Estimated by a model fitted to DFT

monoclinic hafnium oxide (P2_1/c), lithium replacing hafnium next to interstitial nitrogen
functional: ML-HSE06
remark: shallow levels aren't counted
(+3/+2) level relative to the valence band maximum: 0.51 eV